Output of a DFT surrogate for known or invented materials (not simulated directly).

compound & space group & system & method & remark & ionization energy [eV] \\
\hline
TbSCl & P21/c & (011) surface, from the bulk band edges & ML-r2SCAN+rVV10 & 4f levels left out & 6.7 \\
rhombohedral Ca2Mg(BS3)2 & R-3m & (02-21) surface plane, from the bulk band edges & ML-r2SCAN meta-GGA & - & 5.8 \\
rhombohedral Ac3CoO6 & R-3 & (21-34) surface plane, from the bulk band edges & ML-HSE06 hybrid DFT & - & 4.6 \\
cubic Cs4SrHg3F12 & Im-3m & (211) surface plane, from the bulk band edges & ML-HSE06 hybrid DFT & - & 6.6 \\
rhombohedral SnBi2Te4 & R3 & (11-20) surface plane, from the bulk band edges & ML-r2SCAN+rVV10 & - & 4.8 \\
rhombohedral Cs3AsO3 & R-3c & (11-20) surface plane, from the bulk band edges & ML-HSE06 hybrid DFT & - & 3.2 \\
triclinic Sr4La3ZrAs3O6 & P-1 & (001) surface plane, from the bulk band edges & ML-HSE06 hybrid DFT & - & 2.6 \\
orthorhombic KInAs4 & Pnma & (102) surface plane, from the bulk band edges & ML-HSE06 hybrid DFT & - & 4.1 \\
orthorhombic Sr2MoO4 & Pbca & (012) surface plane, from the bulk band edges & ML-r2SCAN+U & - & 3.5 \\
trigonal Cu2BiAlO4 & P-3m1 & (01-14) surface plane, from the bulk band edges & ML-HSE06 hybrid DFT & - & 4.8 \\
triclinic Ra(NH2SO3)3·2H2O & P-1 & (010) surface plane, from the bulk band edges & ML-HSE06 hybrid DFT & - & 8.2 \\
tetragonal ZnPd(CN)4 & P42/mcm & (111) surface plane, from the bulk band edges & ML-HSE06 hybrid DFT & - & 8.5 \\
Mg2TiO4 & Fd-3m & (100) surface, from the bulk band edges & ML-HSE06 hybrid DFT & - & 9.6 \\
tetragonal Al4SnSb2Se & I-42m & (103) surface plane, from the bulk band edges & ML-r2SCAN+rVV10 & - & 5.0 \\
monoclinic InP3O9 & C2/c & (130) surface plane, from the bulk band edges & ML-r2SCAN meta-GGA & - & 8.8 \\
Na3AlTe3 & Cmce & (203) surface, from the bulk band edges & ML-HSE06 hybrid DFT & - & 5.0 \\